Learned estimates of DFT results for known or invented materials (not first-principles results).

Calculations on CaCs₆F₂₀Ni₃Rb₂ in #15 with ML-r2SCAN+U shifted to the HSE06 gap yield an estimated absorption threshold measured from the band-gap energy of 0.091 eV. With ML-r2SCAN+rVV10 shifted to the HSE06 gap, we obtain for C₂₀H₁₉FN₂O in #1 an estimated absorption threshold measured from the band-gap energy of 0.049 eV. Calculations on Lu₃Mg₂O₁₄Sb₃ in #166 with ML-r2SCAN shifted to the HSE06 gap yield an estimated absorption threshold measured from the band-gap energy of 0.307 eV. With ML-r2SCAN shifted to the HSE06 gap, we obtain for SrLa3ZnScO8 in Amm2 an estimated absorption threshold measured from the band-gap energy of 0.832 eV.